Estimated by a model fitted to DFT

With ML-HSE06, we obtain for Co_i-C_O in monoclinic HfO2 (P21/c, no. 14) a binding energy Eb (C_O⁺⁴ + Co_i⁺² ⇌ (C_O–Co_i)⁺⁶, positive if bound) of -1.18 eV.
With ML-estimated HSE06, we obtain for Sn_Al-O_Al in theta-Al2O3 (remark: shallow levels aren't counted) a (−2/−1) charge transition level below the CBM of 1.97 eV.
Calculations on a Si vacancy defect neighboring a Mn substitutional on C in 4H-silicon carbide with surrogate HSE06 yield a binding energy Eb (Mn_C⁺¹ + Va_Si⁻¹ ⇌ (Mn_C–Va_Si)⁰, positive if bound) of 5.23 eV.
With ML-predicted HSE06, we obtain for Te on O's site next to interstitial O in alpha-quartz SiO2 (P3221) a binding energy Eb (Te_O⁰ + O_i⁻¹ ⇌ (Te_O–O_i)⁻¹, positive if bound) of 1.99 eV.